Machine-learning estimates for materials that may not exist (not first-principles results):

KLi2Bi3Se6 (space group C2/m) was studied in ML-r2SCAN+rVV10, where its valence-band hole effective mass equals 0.69 m0.

Hg5SeS4 (space group C2) was studied in ML-G0W0 with spin-orbit coupling, where its estimated bandgap equals 0.98 eV.

Within ML-r2SCAN+rVV10, the (001) surface of NdScBr (space group P4/nmm) is found to have a surface energy σ of 0.39 J/m2.

Within ML-r2SCAN+rVV10, amorphous S42P31Si27 (remark: a learned potential made the glass) is found to have a tensile modulus of 17.8 GPa.

Within ML-r2SCAN meta-GGA, VFePbGe (space group F-43m) is found to have a ħω_p of 3.10 eV.

Within ML-r2SCAN+rVV10, the YPd3(110) [Pm-3m]/In2O3(100) [Ia-3] interface (remark: this method failed a lab check) is found to have a work of interfacial separation of 2.71 J/m2.

monolayer ZrNCl on a Sn(100) electrode was studied in ML-r2SCAN+rVV10 with HSE06 band edges (remark: this method failed a lab check), where its Ec − EF at the interface equals 0.19 eV.

Within ML-HSE06 hybrid DFT, Ba2SrSb2 (space group P-3m1) is found to have an estimated bandgap of 0.75 eV.

Within ML-r2SCAN meta-GGA, LiGeP (space group Pmn2_1) (remark: without LO-TO splitting) is found to have a highest optical phonon frequency at Γ of 415 cm⁻¹.

the Ca2Ge(100) [Pnma]/BaZnF4(010) [Cmc2_1] heterointerface was studied in ML-r2SCAN+rVV10 with HSE06 band edges, where its hole barrier from Ca2Ge into BaZnF4 equals 6.39 eV.

Within ML-r2SCAN meta-GGA, LiPtAsS2 (space group Cmc2_1) is found to have an ion-clamped dielectric constant (r²SCAN) of 12.0.

monolayer HfSe2 on a Pd(110) electrode was studied in ML-r2SCAN+rVV10, where its Wad (unrelaxed) equals 1.41 J/m2.

Within ML-r2SCAN+U, NaMoO(PO4)Br (space group P4/nmm) is found to have an effective mass of electrons of 7.7 m0.

Within ML-r2SCAN+rVV10, Fe2Te2Pb4S2I5 (space group P2_1) (300 K) is found to have a lattice thermal conductivity κ_pure of isotopically pure material of 0.37 W m-1 K-1.

Dilute-limit Si incorporation in palladium was studied in ML-r2SCAN meta-GGA, where its solution energy referenced to the solute's elemental chemical potential equals -1.83 eV.

Within ML-r2SCAN with HSE06 band edges, HfN/InAs(100) (remark: this method failed a lab check) is found to have an Ec − EF at the interface of -0.41 eV.